# ML estimates for real and hypothetical materials (not calculations)

ML-r²SCAN+rVV10 run on amorphous Sn57La21Nb22 oxide (remark: a learned potential made the glass) finished: E_form = -2.4 eV atom⁻¹